Compound; Space group; Functional; Result
SrLa2O6; Amm2; ML-hybrid DFT (HSE06); estimated E_g 4.4 eV
(110)-oriented Cs2ZnGeO4 surface; Pc; ML-r2SCAN+rVV10; VBM depth below vacuum 3.9 eV